Surrogate-model predictions for known or invented materials (not first-principles results):

Calculations on the (010) orthorhombic Nb3GeC surface (space group Cmcm, orthorhombic) with ML-r2SCAN yield a surface energy of 2.3 J/m2.